Estimated by a model fitted to DFT

According to ML-estimated r2SCAN+rVV10, FeNi3(111) [Pm-3m] deposited on SnSe(010) [Cmcm] (remark: this method failed a lab check: work of separation) has an ideal work of separation (W_sep) of 1.62 J m-2.